Rough figures, taken from calculations and perturbed at random.

Using approximate HSE, we find that the barrier to long-range migration in three dimensions for interstitial Mn diffusion in gallium phosphide GaP (q = 0, unpaired electrons: 3) is about 0.4 eV.
The table lists the approximate r²SCAN barrier to long-range migration in three dimensions for vanadium migration by the vacancy mechanism in W (Im-3m, bcc, on W's site, paired with a vacancy of W) as about 1.55 eV.
The approximate r²SCAN number for the barrier to long-range migration in three dimensions of S migration by the interstitial mechanism in ZnSe (F-43m, zinc-blende, charge 0) is about 0.14 eV.
With the approximate r²SCAN functional, the barrier to long-range migration in three dimensions for interstitial In diffusion in diamond-cubic C (Fd-3m, q = +1) (remark: In r2SCAN a form with the displaced host atom further from the guest, or the host further rearranged, lies up to 0.6 eV below the lowest compact form; At the highest saddle the closed shell isn't the lowest electronic state; If the spin changes on the way, to 2 unpaired electrons, the barrier in r2SCAN could be as low as 4.68 eV; If the spin changes on the way, to 2 unpaired electrons, the barrier in HSE06 could be as low as 4.81 eV) works out to about 4.98 eV.
Note on interstitial Ti diffusion in bulk 2H-WSe2 (P63/mmc, q = +2, unpaired electrons: 2) (remark: r2SCAN's barrier changed by -0.13 eV from the smaller supercell to the larger, so it may not be converged in the cell's size): migration barrier in the (0 0 1) plane with approximate r²SCAN is about 1.4 eV.
The migration barrier in the (1 -1 2) plane obtained with approximate HSE for interstitial Au diffusion in rhombohedral LaAlO3 (R-3c, q = -1) is about 0.67 eV.
